Approximate values: calculated results with some random noise added.

In approximate r2SCAN meta-GGA, the grain boundary segregation energy per defect associated with a Σ9(114) grain boundary in Rh with Si in hole 2 and B in hole 3 and B for its tight atom is -0.1 eV.
For the grain boundary segregation energy per defect of a Σ11(113) grain boundary in Ir with N in hole 1, in a 2-fold cell, approximate LDA (Quantum ESPRESSO, on a learned potential's structure) yields 0.14 eV.
Result for the Ru (101̄4) grain boundary with O at interstitial site 1, approximate r2SCAN (Ansatz, on a learned potential's structure, grain ang: 14, mesh ang: 32, relaxed ang: 10) level, grain boundary segregation energy per defect: about -2.4 eV.
Entry for a Σ27(115) grain boundary in Cu, second form, with C in hole 1 and S for its roomy atom and its tight atom taken out: approximate r2SCAN (Ansatz, relaxing) grain boundary segregation energy per defect = -0.54 eV.
[approximate r2SCAN (Ansatz, on a learned potential's structure, cutoff ev: 700, mesh ang: 32)] The grain boundary segregation energy per defect for a (101̄1) grain boundary in Ru with O at interstitial sites 1 and 2 is about -1.69 eV.
Here the grain boundary segregation energy per defect for the Rh Σ11(113) grain boundary with H at interstitial site 1 is given by approximate HSE06 (VASP, on a learned potential's structure, coarse mesh) as about -0.01 eV.
The approximate r2SCAN meta-GGA functional places the grain boundary segregation energy per defect for a Σ3(112) grain boundary in Mo with S for its roomy atom and S for its tight atom at about -1.28 eV.
Estimated grain boundary segregation energy per defect for a Σ5(210) rhodium grain boundary with boron occupying interstitial position 1 (approximate LDA (VASP, on a learned potential's structure)): -1.4 eV.
Here the grain boundary segregation energy per defect for a Σ7(123) copper grain boundary in a 2-fold cell with sulfur in interstice 3 and carbon replacing the host atom at the small-volume site is given by approximate r2SCAN (Ansatz, on a learned potential's structure, mesh ang: 45) as -0.71 eV.
When the Cu Σ5(310) GB with two C interstitials (sites 1 and 2) is treated with approximate r2SCAN meta-GGA, the grain boundary segregation energy per defect is -0.5 eV.
The short answer is that the approximate LDA (VASP, on a learned potential's structure, mesh ang: 32) grain boundary segregation energy per defect for a Σ11(332) grain boundary in Mo with C in hole 1 is about -2.3 eV.
Approximate r2SCAN (VASP, on a learned potential's structure, cutoff ev: 450, mesh ang: 32) grain boundary segregation energy per defect for a Σ5(310) copper grain boundary containing a tight-site vacancy, with C segregated to interstitial position 1 and O to the loose substitutional site: about -0.8 eV.
The approximate r2SCAN (VASP, on a learned potential's structure, coarse mesh) value of the grain boundary segregation energy per defect for a Σ11(113) grain boundary in Cu with C in hole 1 and C for its roomy atom and S for its tight atom, in a 3-fold cell is -1.03 eV.
Evaluating the grain boundary segregation energy per defect for the second configuration of the Σ9(114) grain boundary in tungsten with chlorine substituted at the large-volume site with approximate r2SCAN (Ansatz, on a learned potential's structure, coarse mesh) gives about -2.4 eV.
The short answer is that the approximate HSE06 (Ansatz, on a learned potential's structure, coarse mesh) grain boundary segregation energy per defect for a Σ11(332) grain boundary in Mo with substitutional O at the loose site and substitutional S at the tight site is -1.9 eV.
